Learned estimates of DFT results for known or invented materials

Crystal & Space group & Functional & Result \\
\hline
HgTlO & C2/m & ML-r2SCAN, averaged at 300 K, over all directions & mean hole mass 0.76 mₑ \\
Cs2UCl2F4 & C2/m & ML-r2SCAN+U & hole mass 39 m_e \\
lanthanum oxyselenide & I4/mmm & ML-DFT-r2SCAN & hole mass 0.85 m_e \\
V₄MnTl₂O₁₂ & P3̄m1 & ML-r2SCAN+U & hole mass 6.6 m_e \\
ZnH₃₂C₃₃O₁₃ & P2₁ & ML-r2SCAN+rVV10 & hole mass 12.2 m_e \\
W₆AlSc₃O₂₄ & C2/c & ML-DFT-r2SCAN & hole mass 13.9 m_e \\
C₁₂H₁₂Br₆N₆Re & P1̄ & ML-r2SCAN+rVV10 & hole mass 13.0 m_e \\
KBeAs & Pnma & ML-DFT-r2SCAN & hole mass 0.66 m_e \\
Np₃BiK₄S₈ & R3̄m & ML-r2SCAN+rVV10, without spin-orbit coupling, averaged at 300 K, over all directions & mean hole mass 2.40 mₑ \\
AuMgF₅ & P1̄ & ML-DFT-r2SCAN & hole mass 4.6 m_e \\
CaGeO₄ & P2₁/c & ML-r2SCAN+rVV10 & hole mass 4.5 m_e \\
Fe₃MgVO₈ & R3̄m & ML-r2SCAN+U & hole mass 2.76 m_e \\
tetraarsenic trisulfide & P2₁/m & ML-r2SCAN+rVV10 & hole mass 1.73 m_e \\
CaZr9O20 & R3m & ML-DFT-r2SCAN & hole mass 5.5 m_e \\
Rb2Au2O(BO3)2 & P-31c & ML-DFT-r2SCAN & hole mass 4.8 m_e \\
C₃₆H₃₆N₂O₃Zn & C2 & ML-r2SCAN+rVV10 & hole mass 13.0 m_e \\
Ca3Ga2As4 & C2/c & ML-r2SCAN+rVV10, without spin-orbit coupling, averaged at 300 K, over all directions & mean hole mass 0.268 mₑ \\
PdThI6 & P-31m & ML-r2SCAN+U+rVV10 & hole mass 1.92 m_e \\
Sr9InFe2N9 & C2 & ML-DFT-r2SCAN & hole mass 5.5 m_e \\
YTeF & Imm2 & ML-r2SCAN+rVV10 & hole mass 0.46 m_e \\
CH8GaN & C2/c & ML-DFT-r2SCAN & hole mass 3.6 m_e \\
Ra2ZnWO6 & P4mm & ML-DFT-r2SCAN & hole mass 1.64 m_e \\
double perovskite BiYSr₂O₆ & - & ML-DFT-r2SCAN & hole mass 4.2 m_e \\
C₈H₆MgFN₃O₃S & P2₁ & ML-r2SCAN+rVV10 & hole mass 8.1 m_e \\
C₁₀H₁₅ClN₄O₂S & P1̄ & ML-r2SCAN+rVV10 & hole mass 10.5 m_e \\
C4H10N14O3 & P-1 & ML-r2SCAN+rVV10 & hole mass 10.7 m_e \\
LuZnBePO₄F₄ & I4̄m2 & ML-DFT-r2SCAN & hole mass 3.5 m_e \\
HfMgI₃Cl₃ & R3 & ML-r2SCAN+rVV10 & hole mass 1.71 m_e \\
W₂SrN₂O₁₁ & P3̄m1 & ML-r2SCAN+rVV10 & hole mass 5.0 m_e \\
LiBiS₂O₈ & C2/m & ML-DFT-r2SCAN & hole mass 2.88 m_e \\
Cs₃B₁₂H₁₂I & R3̄m & ML-DFT-r2SCAN & hole mass 2.82 m_e \\
Ag₃In₂LaTe₃Se₃ & Cm & ML-DFT-r2SCAN & hole mass 0.58 m_e \\